Learned estimates of DFT results for known or invented materials (not calculations)

| Compound | Theory | Remark | Result |
|---|---|---|---|
| HfO$_{2}$(100) [P4$_{2}$/nmc]/CoAl$_{2}$O$_{4}$(100) [Fd$\bar{3}$m] stack | ML-r²SCAN+rVV10 with HSE06 band edges | - | valence band offset of HfO$_{2}$ with respect to CoAl$_{2}$O$_{4}$ -1.2 eV |
| Rh$_{2}$Sb contact on Ge(110) | ML-r²SCAN with HSE06 band edges | this method failed a lab check | Schottky barrier height for electrons 0.6 eV |